# ML estimates for real and hypothetical materials (not calculations)

- La6RbAs2Se3 (C2/m, #12): ML-r2SCAN+rVV10 unscreened free-carrier plasma energy ħω_p 2.76 eV
- Sc3AlN (Pm-3m): ML-r2SCAN B/G 1.221
- La2VCo2Ge6Ir5O8 (P-1): ML-r2SCAN+U mean acoustic wave velocity 2.86 km s⁻¹
- Sc2In2Te (R-3m): ML-r2SCAN absorptive part of the interband relative permittivity at 2 eV 16.3
- YPtMnZn (R3m, #160): ML-r2SCAN absorption cross section per particle volume (C_abs/V) for a small sphere immersed in water, 700 to 1350 nm 5.80 μm²/μm³
- Ga6CoNi3As2 (P-3): ML-r2SCAN absorption cross section per particle volume (C_abs/V) for a small sphere immersed in water, 700 to 1350 nm 5.03 μm²/μm³
- Ti2RhGe2 (C2/m, #12): ML-r2SCAN energy of cohesion 5.22 eV/atom
- Ti2PtAu (P4/mmm, #123): ML-r2SCAN reflectivity at 633 nm 56.6 %
- Rb4Ba4Y2Ni3Te12 (Pcca, #54): ML-r2SCAN+rVV10 shifted to the HSE06 gap estimated absorption onset energy minus bandgap 0.324 eV
- HfSc3Mn7InFe (R-3m): ML-r2SCAN ρλ figure of merit along the worst transport axis 37.3 ×10⁻¹⁶ Ω m²
- SrYP2 (Pmn21, #31): ML-r2SCAN absorptive part of the interband relative permittivity at 5 eV 8.26
- AlMg6Ni (I4/mmm, #139): ML-r2SCAN Fermi-level density of states 0.342 per eV per atom